Estimates, from a fitted model

# ML-estimated highest phonon frequency ω_max [meV]; ML-estimated bulk modulus [GPa]; ML-estimated Debye temperature [K]; ML-estimated thermal conductivity κ [W m⁻¹ K⁻¹]
K2NaNdCl6 33, 20, 210, 0.9
Ba5HSb3 55, 29, 170, 1.0
Ba2B2PbO6 160, 59, 258, 1.6
MnPSe0.8S2.2 71, 33, 230, 5.1
Ba2TaN 53, 31, 135, 2.3
DyGd2Cu2Ge4 31, 90, 305, 12
Na2Co(WO4)2 110, 90, 358, 2.3
LiCu(MoO4)F 120, 65, 381, 2.1
Ca3Eu3Zn6Sb8 25, 42, 208, 1.5
LaGa3B4O12 170, 160, 544, 4.1
MoBr2N2O5 200, 13, 177, 1.6
ZnCo4F10 67, 100, 427, 3.1
RbMn2Br5 27, 15, 136, 0.9
Mg0.7Sc0.3Rh3B 72, 200, 385, 23
Mg0.89Br1.9F0.1 41, 22, 199, 1.8
Ca3Ta6Cu6GeO22 110, 130, 405, 1.4